crystalline Mo₃Ru on an amorphous HfO₂ substrate, with 7 O/nm² at the interface | ML-DFT (r2SCAN) (remark: a learned potential made the glass; this method failed a lab check) | effective work function (EWF) 4.64 eV
AgHg₂InS₄ (silver mercury indium sulfide) [#8], Mg-for-In substitution | an ML model of the study of a defect (r²SCAN+rVV10, against HSE06's band edges) (remark: further charges may be stable) | defect formation energy for a midgap Fermi level, minimized over the allowed atomic chemical potentials 0.45 eV
Ag₂HgSe₂ (silver mercury selenide) [#14], N-for-Se substitution | ML-r²SCAN+rVV10 with HSE06 band edges (remark: further charges may be stable) | (0/−) CTL above the VBM 0.26 eV
tetragonal Ta₂B (001) contact to orthorhombic perovskite YScO₃ (100) | ML-r²SCAN+rVV10 with HSE06 band edges (remark: this method failed a lab check) | electron Schottky barrier 1.84 eV
amorphous Sb-Ge-Se-S (28 at.% Ge, 26 at.% Se and 10 at.% S, balance Sb) | ML-r²SCAN+D3 (remark: a learned potential made the glass) | energy of formation -0.06 eV atom⁻¹
PrSc₁₆Ga₁₆As₃₁N₂ [#85] | ML-r²SCANh | ΔE_f -0.94 eV atom⁻¹
LiZnTlF₆ (lithium zinc thallium fluoride) [#102] | ML-DFT (r2SCAN) | hole effective mass 2.85 m_e
amorphous Al77Sn23 oxynitride with 32% N | ML-r²SCAN+rVV10 (remark: a learned potential made the glass) | Young's modulus (Y) 169 GPa